Surrogate-model predictions

| formula | method | remark | work of interfacial separation [J/m^2] |
|---|---|---|---|
| P21/m Pt6Si5(001) on P3121 BiPO4(10-10) | estimated r2SCAN+rVV10 | this method failed a lab check: work of separation | 1.36 |
| fcc Pd(110)/antifluorite Rh₂P(100) | estimated r2SCAN+rVV10 | - | 3.68 |